Machine-learning estimates, not calculations

estimated HSE06 run on zinc-blende GaAs [F-43m], Na replacing a Ga atom next to Y in place of one Ga atom finished: fixed-charge binding energy for Na_Ga(-2) + Y_Ga(0) → Na_Ga–Y_Ga(-2) = -0.02 eV
ML-predicted HSE06 run on 4H-SiC [P63mc], Ga substituting for C as a nearest neighbour of Sb substituting for Si finished: binding energy (positive if they attract) (Ga_C(+1) + Sb_Si(+1) → Ga_C–Sb_Si(+2)) = -0.12 eV